MoZn$_6$ intermetallic [#225]
functional: ML-r²SCAN
free-carrier plasma frequency: 3.78 eV